Surrogate-model predictions

GeO2 (P42/mnm), Br(O) diffusing via V(O) with charge +1, rutile by ML-estimated r2SCAN => migration barrier 3.56 eV
TiO2, +2 state of Te on O moving with a neighbouring V_O, anatase by ML-predicted r2SCAN => migration barrier 2.39 eV
Y2O3 (Ia-3), B migration by the interstitial mechanism, bixbyite, charge +3 by surrogate r2SCAN => kinetic barrier to long-range diffusion 2.04 eV
NiSi (Pnma), Ru migration by the vacancy mechanism, orthorhombic, on Si's site, paired with a vacancy of Si by surrogate r2SCAN => migration barrier 1.88 eV
orthorhombic YF3, Ta(i) with charge +3 by ML-predicted r2SCAN => long-range migration barrier 1.92 eV
Si3N4 (P63/m), Pd(i) [+2], β-phase by surrogate r2SCAN => migration enthalpy 0.34 eV
TaC (Fm-3m), As_C bound to a nearest-neighbour C vacancy, rock-salt by ML-predicted r2SCAN => activation energy for migration 4.12 eV
GaP (F-43m), migration of interstitial molybdenum, zinc-blende, charge +3 by surrogate r2SCAN => energy barrier for diffusion (excluding formation) 1.8 eV